Neural-network predictions for real and hypothetical materials (not calculations)

* Pt2Si(100) (ThH2 type) covered by Tl(0001): ML-r2SCAN+rVV10 (remark: this method failed a lab check) interfacial work of separation 1.78 J/m^2